Al incorporated on the Si sublattice in Ag₂BeSiSe₄ in No. 82 was studied in ML-r2SCAN with HSE06 band edges (remark: further charges may be stable), where its (1−/0) level relative to the valence band maximum equals 0.14 eV.
Within ML-r2SCAN with HSE06 band edges, N incorporated on the Se sublattice in Ba₂B₄Se₁₃ in No. 14 (remark: further charges may be stable) is found to have a (1−/0) level relative to the valence band maximum of 0.83 eV.
Li incorporated on the Mg sublattice in Ca₂MgAs₂ in No. 36 was studied in ML-r2SCAN+rVV10 with HSE06 band edges (remark: further charges may be stable), where its (1−/0) level relative to the valence band maximum equals 0.05 eV.
C incorporated on the As sublattice in MgBeSn₂As₄ in No. 82 was studied in ML-r2SCAN+rVV10 with HSE06 band edges (remark: further charges may be stable), where its (1−/0) level relative to the valence band maximum equals 0.01 eV.
Within ML-r2SCAN with HSE06 band edges, a S-on-Cd antisite defect in CdSb₂S₆ in No. 15 (remark: further charges may be stable) is found to have a (1−/0) level relative to the valence band maximum of 1.43 eV.
The As vacancy in CdInAsS in No. 160 was studied in ML-HSE06 (remark: further charges may be stable), where its (1−/0) level relative to the valence band maximum equals 0.88 eV.
Within ML-r2SCAN with HSE06 band edges, Zr incorporated on the Y sublattice in Y₂W₃O₁₂ in No. 60 (remark: further charges may be stable) is found to have a (1−/0) level relative to the valence band maximum of 5.87 eV.
A Ca-on-Te antisite defect in CaTe in No. 186 was studied in ML-HSE06 (remark: further charges may be stable), where its (1−/0) level relative to the valence band maximum equals 3.11 eV.
Within ML-DD-RSH-CAM, Li incorporated on the Ca sublattice in Ca₃BN₃ in No. 123 (remark: further charges may be stable) is found to have a (1−/0) level relative to the valence band maximum of 0.41 eV.
Within ML-HSE06, N incorporated on the O sublattice in LiNbO3-type MgSnO₃ (remark: further charges may be stable) is found to have a (1−/0) level relative to the valence band maximum of 2.82 eV.
Within ML-r2SCAN+rVV10 with HSE06 band edges, Zr incorporated on the La sublattice in LaPS₄ in No. 142 (remark: further charges may be stable) is found to have a (1−/0) level relative to the valence band maximum of 2.81 eV.
A Ni-on-Ta antisite defect in Ta₂Ni₃Se₈ in No. 55 was studied in ML-r2SCAN with HSE06 band edges (remark: further charges may be stable), where its (1−/0) level relative to the valence band maximum equals 0.76 eV.
N incorporated on the S sublattice in Si(SeS₃)₂ in No. 205 was studied in ML-r2SCAN with HSE06 band edges (remark: further charges may be stable), where its (1−/0) level relative to the valence band maximum equals 1.02 eV.
N incorporated on the O sublattice in BaAgP₃O₉ in No. 19 was studied in ML-r2SCAN with HSE06 band edges (remark: further charges may be stable), where its (1−/0) level relative to the valence band maximum equals 1.78 eV.
A Ni-on-O antisite defect in MgNi₃O₄ in No. 221 was studied in ML-r2SCAN with HSE06 band edges (remark: further charges may be stable), where its (1−/0) level relative to the valence band maximum equals 2.86 eV.
Within ML-r2SCAN with HSE06 band edges, Ni on Ge's site in Al6Ge5 in R-3c (remark: further charges may be stable) is found to have a (1−/0) level relative to the valence band maximum of 0.26 eV.